compound	symmetry	case	functional	remark	result
1L BiOBr on a WSi2 (110) electrode	-	-	ML-r2SCAN+rVV10	-	unrelaxed work of separation 0.51 J/m²
amorphous Si15Ga5Sb63Se17	-	-	ML-r2SCAN+D3	a learned potential made the glass	formation energy -0.03 eV/atom
Li2ScO2F	Pmmn	-	ML-DFT-r2SCAN	without LO-TO splitting	top optical phonon 646 cm⁻¹
cesium sulfide	P31m	-	ML-HSE06+D3	-	energy of formation -1.14 eV per atom
Co2Te3(001) surface	C2/m	-	ML-RPBE	-	adsorption energy of N by RPBE 1.88 eV
Gd2SnTe	I41/amd	(100) surface	ML-DFT-r2SCAN	-	work function 3.78 eV
CuTaO3F	P-1	-	ML-DFT-r2SCAN	without LO-TO splitting	top optical phonon 932 cm⁻¹
P-4m2 Si3Ge(210) [diamond structure (310)] on Fm-3m NaBr(100)	-	-	ML-r2SCAN+rVV10	this method failed a lab check	work of separation 0.28 J/m²
tin telluride	Pnma	Li_Sn defect	ML-r2SCAN+rVV10 with HSE06 band edges	further charges may be stable	transition level above valence band (0/-1) 0.00 eV
Al2V2Cr6Fe3Ag3O23	C2	-	ML-r2SCAN+U+rVV10	-	bulk modulus 145 GPa
NbFe6Co5Ni27	P63/mmc	-	ML-DFT-r2SCAN	-	energy of formation -0.06 eV per atom
Rb2Zn3H4Cl4	C2	-	ML-DFT-r2SCAN	-	electronic permittivity by r2SCAN 2.72
Rb2SrBe2H8(01-12) surface	R-3m	from the bulk band edges	ML-DFT-r2SCAN	-	ionization potential 5.00 eV
LiSr4BiTe3	P4/nmm	-	ML-r2SCAN+rVV10	-	energy of formation -1.68 eV per atom
InAs/Hg0.625Mg0.375Se on In0.5Al0.5As(001)	-	-	ML-HSE06 with spin–orbit coupling	this method failed a lab check	electron barrier from the first layer into the second -0.12 eV
SnNbO3F	P-1	-	ML-r2SCAN+rVV10	-	shear modulus 28.8 GPa
Ba3Au on top of Al2O3, with 4.5 O/nm² at the interface	-	-	ML-DFT-r2SCAN	a learned potential made the glass	unrelaxed work of separation 2.26 J/m²
Lu2Ni3Tl6	Cmmm	(221) surface	ML-DFT-r2SCAN	-	work function 3.81 eV
Si (001)/WNi4 interface	-	-	ML-r2SCAN with HSE06 band edges	this method failed a lab check	electron barrier 0.55 eV
Y0.6Zn0.4O1.3 in contact with 4H-SiC	-	-	ML-r2SCAN with hybrid band edges	a learned potential made the glass; this method failed a lab check	electron barrier -0.73 eV
MnPS3 (001) [C2/m] on top of GaN (10-10) [P63mc]	-	-	ML-r2SCAN+rVV10 with HSE06 band edges	-	valence offset (film less substrate) -0.52 eV
Mg3NbFe8(11-20) surface	R3m	-	ML-DFT-r2SCAN	-	adsorption energy of H by r2SCAN -0.83 eV
YScO3/PbTiO3 heterojunction, coherently strained to (001)-oriented PbGeO3	-	-	an ML model of a dielectric-dependent hybrid with spin–orbit coupling	this method failed a lab check	electron barrier from the first layer into the second -3.21 eV
largely disordered RuMg on top of ZrO2	-	-	ML-DFT-r2SCAN	a learned potential made the glass; this method failed a lab check	effective work function 3.71 eV
a-Ga51Ge35Te14	-	-	ML-r2SCAN with HSE06's shift	a learned potential made the glass; this method failed a lab check	estimated Tauc gap 0.60 eV
Ba3Nb2O2(PO4)4	P-1	H_i defect	ML-r2SCAN with HSE06 band edges	further charges may be stable	transition level above valence band (+1/0) 3.51 eV
MgSb2O6 (001) [P42/mnm]/TbZn (111) [Pm-3m]	-	-	ML-r2SCAN+rVV10	this method failed a lab check	work of separation 5.09 J/m²
Zn(0001) on C(110) (diamond structure)	-	-	ML-r2SCAN+rVV10 with HSE06 band edges	-	electron barrier 4.01 eV
Mn4ZnC2P	P-6m2	-	ML-DFT-r2SCAN	-	plasma frequency 2.19 eV
ZnGaAlO4	Cmcm	-	ML-DFT-r2SCAN	without LO-TO splitting	top optical phonon 812 cm⁻¹
W5Si3 (110) [I4/mcm]/HfS3 (001) [P21/m]	-	-	ML-r2SCAN+rVV10	this method failed a lab check	work of separation 1.90 J/m²
BaBe2(PO4)2	C2221	-	ML-DFT-r2SCAN	-	shear modulus 51 GPa